A fitted model's guesses for materials that may not exist.

Compound	Symmetry	Theory	Optical birefringence (λ → ∞)
CuNa₂CrO₄	I-42m, no. 121	ML-r2SCAN+U shifted to the HSE06 gap	0.151
Sr2AuReO6	P21/c	ML-r2SCAN shifted to the HSE06 gap	0.119
Ag₃Sb₃S₆(PS₄)₂	P2₁/c, no. 14	ML-r2SCAN shifted to the HSE06 gap	0.163
Ca₂ZrO₄	P2₁/c, no. 14	ML-r2SCAN shifted to the HSE06 gap	0.044
BFe₃Co₂(PO₄)₆	P1, no. 1	ML-r2SCAN+U shifted to the HSE06 gap	0.056
Sr2MgTeO6	R-3m	ML-r2SCAN shifted to the HSE06 gap	0.0132
TlNaBr2	Amm2	ML-r2SCAN+rVV10 shifted to the HSE06 gap	0.120
Y2FeSbO7	Imma	ML-r2SCAN+U shifted to the HSE06 gap	0.035
N9H12O3S	P21	ML-r2SCAN+rVV10 shifted to the HSE06 gap	0.149
Cs₂Rb₃TlF₆	C2/m, no. 12	ML-r2SCAN shifted to the HSE06 gap	0.0045
InPO3	C2/m	ML-r2SCAN shifted to the HSE06 gap	0.133
C₂₂H₂₂Br₂S₂	P-1, no. 2	ML-r2SCAN+rVV10 shifted to the HSE06 gap	0.38
Se₇H₈Br₂O₂	P-1, no. 2	ML-r2SCAN+rVV10 shifted to the HSE06 gap	0.50
AcBiOS₂	P4/nmm, no. 129	ML-r2SCAN+rVV10 shifted to the HSE06 gap	1.00
Pr₂MgMoO₆	P2₁/c, no. 14	ML-r2SCAN+U shifted to the HSE06 gap	0.068
BaCoNiRhO₅	Cmc2₁, no. 36	ML-r2SCAN+U shifted to the HSE06 gap	0.27
Li₂BaSiSe₄	I-42m, no. 121	ML-r2SCAN shifted to the HSE06 gap + spin-orbit coupling	0.0238
BaYF5	P212121	ML-r2SCAN+U shifted to the HSE06 gap	0.0094
Cu₄Ti₃O₁₀	Cmce, no. 64	ML-r2SCAN+U shifted to the HSE06 gap	0.105
Cs₂ZnSiSe₄	I-42m, no. 121	ML-r2SCAN+rVV10 shifted to the HSE06 gap	0.125
Ca₂ZrSnO₆	R3, no. 146	ML-r2SCAN shifted to the HSE06 gap	0.0239
Fr₂Ce(AsO₄)₂	P2₁/c, no. 14	ML-r2SCAN shifted to the HSE06 gap	0.035
ordered SiTe₀.₅Se₁.₅	Cm, no. 8	ML-r2SCAN+rVV10 shifted to the HSE06 gap	0.32
Pd5H5AgN2O4	C2/c	ML-r2SCAN+rVV10 shifted to the HSE06 gap	0.32